A machine-learned model estimated all of the following values to approximate the stated functional; they are not calculations or measurements. Some random noise has been added.

The short answer is that the estimated HSE06 binding energy (cost of moving the two defects far apart, all species neutral) for substitutional Ba on the Be site and the Cu_i defect on neighbouring sites in wurtzite BeO is 1.3 eV.
The neutral-pair binding energy (positive when the pair is more stable than its separate neutral parts) obtained with estimated HSE06 for one Fe atom in place of a host Sn atom in the first coordination shell of H occupying one O site in SnO (P4/nmm) is about 0.66 eV.
The estimated HSE06 value of the complex binding energy (sum of the two neutral formation energies minus that of the neutral pair) for one Ta atom in place of a host Hf atom and the O monovacancy on neighbouring sites in HfSiO4 (I41/amd) is 0.5 eV.
Density functional theory with estimated HSE06 puts the binding energy (separated minus paired, all defects neutral) for a pair of adjacent defects in SrTiO3 comprising the V_Ti defect and Ga on the Sr sublattice at 5.8 eV.
The value we adopt for the estimated HSE06 complex binding energy (sum of the two neutral formation energies minus that of the neutral pair) of a single vanadium atom replacing Zn next to substitutional Re on the Zn site in crystalline InGaZnO4, with Ga and Zn ordered in rows is 0.9 eV.
When an adsorbed W atom paired with an extra Zr atom on the monolayer at nearest-neighbour distance in monolayer MoTe2 is treated with estimated HSE06, the association energy (energy released on pairing, with all species neutral) is about 2.6 eV.
Our estimated HSE06 estimate of the binding energy for a pair of adjacent defects in fluorite CeO2 comprising interstitial Al and a single Mo interstitial (remark: all defects neutral) is about 0.6 eV.
Next is the Sr_In substitutional defect in the first coordination shell of a vacancy on the O sublattice in bixbyite In2O3, where estimated HSE06 puts the association energy (energy released on pairing, with all species neutral) at about 3.03 eV.
Density functional theory with estimated HSE06 puts the pair binding energy for an extra Nb atom between lattice sites next to the N-on-Te substitution in zinc-blende ZnTe (remark: all defects neutral) at about 3.09 eV.
With estimated HSE06, the association energy (energy released on pairing, with all species neutral) for the first-neighbour pair formed by the Te-on-O substitution and a single Na interstitial in rock-salt MgO is 1.08 eV.
For a pair of adjacent defects in hexagonal La2O3 comprising interstitial H and a single Au interstitial (remark: all defects neutral), the defect-defect binding energy at the estimated HSE06 level of theory is 3.71 eV.
Entry for C on the O sublattice and La on the Sn sublattice on neighbouring sites in SnO2 (P42/mnm): estimated HSE06 binding energy (neutral pair relative to its separate neutral parts, positive if bound) = about 1.3 eV.
